Estimates, from a fitted model

# ML-estimated T_m [K]; ML-estimated volume per atom [Å³]
Ba2H3Cl | 1100 21
AuSi | 960 17.6
P21/c BaGeS3 | 1200 27
Al4B2Ca3N8 | 1900 12.0
ZrPd2 | 1800 16.8
MoS2O9 | 510 13.8
SrHgGeS4 | 1200 25
NaCaF3 | 1300 13.8
IrSi2 | 1800 15.0
Ba3NdCl9 | 1200 29
Ca2GdNbO6 | 2400 13.2
Ba2Sn | 1300 44
HfAg2 | 1600 18.3
Ia-3d Y3Al5S12 | 1600 20
OsC | 2400 10.2
RbCaI3 | 850 43
Ag3CeCl6 | 790 25
CeNbAs | 2000 22
AsIn2 | 670 25
PBiSe3 | 830 27
WSi (Cmcm, No. 63) | 2400 13.9
Li7Nd5 | 740 27
BiP | 770 26
YbLa2 (P63/mmc, No. 194) | 1100 39